Learned estimates of DFT results (not simulated directly).

When a Cr (110) contact to 1L Sb$_2$Te$_3$ is calculated with ML-r2SCAN+rVV10, the work of separation without relaxation is 3.3 J m⁻².

When Zr$_2$Se (P6$_3$/mmc, #194) is calculated with ML-r2SCAN, quasi-harmonic to first order, the mean linear thermal expansion coefficient at room temperature from r2SCAN is 8 ppm/°C.

When the (0001) surface of CaSi(PO4)2 (P-3) (from the bulk band edges) is calculated with ML-r²SCAN, the ionisation energy is 5.9 eV.

When ZnSe (110) [F-43m] on a Bi (0001) [R-3m] substrate is calculated with ML-r2SCAN+rVV10 (remark: this method failed a lab check), the work of separation W$_{sep}$ is 0.3 J m⁻².